Read every value below as a machine-learned estimate of what the stated method would give, not as a calculation or measurement. Some random noise has been added.

The dopant segregation energy (positive if the dopant prefers the semiconductor interior to every interface site) for the Na interstitial at the SiGe3(001) face beneath a layer of amorphous ZrN0.19O1.71 (remark: an idealized interface; a learned potential made the glass), according to estimated r2SCAN meta-GGA, is about -2.8 eV.
Estimated r2SCAN meta-GGA | the sodium(110)/tin monoxide (001) interface after the addition of B at a coverage of 1.44 ML (remark: not checked against measurements) | relaxed interfacial work of separation | about 0.1 J/m²
The estimated HSE06 hybrid DFT prediction for the E_bind for neutral defects (positive if bound) of the Pt-P pair (Pt(i)–P(O)) in α-quartz GeO2 is 4.7 eV.
The estimated HSE06 hybrid DFT data give the pairing energy for neutral pair from neutral constituents (energy released on pairing) for the Cr–C complex (Cr$_{i}$–C$_{Ge}$) in zinc blende Si$_{0.5}$Ge$_{0.5}$ (F-43m, #216, ordered mixed crystal) as 0.2 eV.
Entry for a vacancy of Zn next to a vacancy of Zn in ZnTe (F-43m): estimated HSE06 hybrid DFT binding energy (positive if they attract) (between neutral defects) = about 1.35 eV.
Note that the estimated r2SCAN+rVV10 work of adhesion (energy per area to part the interface into relaxed surfaces, leaving the impurity where the energy is lower) for the iridium(001)/YLF(112) interface with Si at 1/4 monolayer coverage (remark: this method failed a lab check: a work of adhesion's change between two substrates) is about 0.49 J/m².
